Estimates, from a fitted model

ML-estimated enthalpy of formation [eV/atom]:
SnBFeO4 | -2.01
V2N0.03O2.97 | -2.54
ErV4O8 | -2.87
EuGd2Se4 | -2.16
ScSeBr (Pnma) | -1.94
Rh5Al4 | -0.97
Mg2NbV7Se17S5 | -0.83
PCl5 | -0.75
Nd6MnCd3Ge7 | -0.72
YbNiSi | -0.75
Li4Sc2Ge8O21 | -2.36
KInI4 (P21/c) | -0.96
MgTc4H4Cl2O16 | -1.44
SeNi3 | -0.20
As1.61Sb0.39O3 | -1.38
SnSi3 (I-4m2) | 0.05
SbBrO | -1.13
Co1.36Al1.64O4 | -2.62
NaAs2 | -0.32
Ag5SnF9 | -1.65
BaMn3Ni6Hg | -0.18
Cs2TbO3 | -2.50
TlCl3 | -0.82
EuZnO2 | -2.54
NH4Cr(SO4)2 | -1.30
HfAl0.4Zn2.6 | -0.33
Ru2Se3 | -0.43
ZrP4 | -0.68
Te0.89Se0.11 (P3121) | -0.03
Er2Cr3Br6Cl9 | -1.68
SbI5 (C2/c) | -0.17
O7N3 | -0.05